Values estimated by a neural network for possibly hypothetical materials (not calculations).

formula	space group	case	functional	remark	(1+/0) CTL above the VBM [eV]
orthorhombic Sr2ScDyO5 (strontium scandium dysprosium oxide)	Ima2	antisite Sr on the Sc sublattice	ML-hybrid DFT (HSE06)	further charges may be stable; 4f levels left out	0.33
orthorhombic Al4SnO7 (aluminum tin oxide)	Pmn2_1	Sb replacing Sn	ML-DD-RSH-CAM	further charges may be stable	4.04
hexagonal aluminium nitride	P6_3mc	Zr replacing Al	ML-hybrid DFT (HSE06)	further charges may be stable	4.63
tetragonal yttrium orthoniobate	I4_1/a	W replacing Nb	ML-DD-RSH-CAM	further charges may be stable	4.61
tetragonal Ga2AgPS2	I-4m2	P monovacancy	ML-hybrid DFT (HSE06)	further charges may be stable	0.88
BiSc3Te6	Cm	Te on Sc's site	ML-hybrid DFT (HSE06)	further charges may be stable	0.34
MgGeO3	Cmcm	Fe on Mg's site	ML-r2SCAN with HSE06 band edges	further charges may be stable	3.04
tetragonal AlCa2BaO4F	I4/mcm	F monovacancy	ML-hybrid DFT (HSE06)	further charges may be stable	3.58
rhombohedral MgSiAsP	R3	antisite Mg on the P sublattice	ML-r2SCAN with HSE06 band edges	further charges may be stable	1.14
triclinic Sr5Ti2N6 (strontium titanium nitride)	P-1	N monovacancy	ML-DD-RSH-CAM	further charges may be stable	2.57
orthorhombic BaSi6C8	Imm2	Si monovacancy	ML-r2SCAN with HSE06 band edges	further charges may be stable	0.85
monoclinic Zr2RuO6 (zirconium ruthenium oxide)	P2_1/c	Y replacing Ru	ML-DD-RSH-CAM	further charges may be stable	1.01
monoclinic Cu2TiSe3 (copper titanium selenide)	C2/m	Nb replacing Ti	ML-r2SCAN with HSE06 band edges	further charges may be stable	0.51
hexagonal Ba3SbN	P6_3/mmc	Te replacing Sb	ML-r2SCAN+rVV10 with HSE06 band edges	further charges may be stable	1.40
orthorhombic InMg2SbN4	Pmn2_1	Rh replacing In	ML-r2SCAN with HSE06 band edges	further charges may be stable	1.29
orthorhombic scandium orthotantalate	Pbcn	O monovacancy	ML-DD-RSH-CAM	further charges may be stable	4.94
tetragonal ordered Mg0.5Zn0.5S	P-4m2	Cr replacing Zn	ML-hybrid DFT (HSE06)	further charges may be stable	1.03
monoclinic Be8BCl3F16	P2	F monovacancy	ML-r2SCAN with HSE06 band edges	further charges may be stable	4.07
MgAl2SnSb4	I-42m	interstitial H	ML-r2SCAN+rVV10 with HSE06 band edges	further charges may be stable	0.63
monoclinic ordered BeSnSb1.5P0.5	C2	Al replacing Be	ML-r2SCAN with HSE06 band edges	further charges may be stable	0.72
tetragonal potassium tetraoxotechnetate(VII)	I4_1/a	N replacing O	ML-hybrid DFT (HSE06)	further charges may be stable	2.26
hexagonal KBeV3O9 (potassium beryllium vanadium oxide)	P-6c2	K self-interstitial	ML-hybrid DFT (HSE06)	further charges may be stable	3.31
orthorhombic La2CuGaSe5 (lanthanum copper gallium selenide)	Cmc2_1	Si replacing Ga	ML-hybrid DFT (HSE06)	further charges may be stable	1.28
hexagonal K5AuP2 (potassium gold phosphide)	P6_3/mmc	Fe replacing K	ML-r2SCAN+rVV10 with HSE06 band edges	further charges may be stable	0.72
rhombohedral InGeSe	R-3m	Au replacing Se	ML-DD-RSH-CAM	further charges may be stable	0.22
cubic Mg4P6N12O	I-43m	O self-interstitial	ML-r2SCAN with HSE06 band edges	further charges may be stable	0.73
monoclinic calcium pyrotantalate	C2/c	Ta monovacancy	ML-r2SCAN with HSE06 band edges	further charges may be stable	1.57
orthorhombic HgSi2 (mercury silicide)	Pna2_1	Si monovacancy	ML-DD-RSH-CAM	further charges may be stable	0.20
β-gallium germanium telluride	-	F replacing Te	ML-DD-RSH-CAM	further charges may be stable	0.24
orthorhombic CaZnO2 (calcium zinc oxide)	Pna2_1	La replacing Ca	ML-DD-RSH-CAM	further charges may be stable	5.51
monoclinic silver(I) selenite	P2_1/c	N replacing O	ML-hybrid DFT (HSE06)	further charges may be stable	0.51
triclinic C9H10N4S2	P-1	C monovacancy	ML-hybrid DFT (HSE06)	further charges may be stable	0.03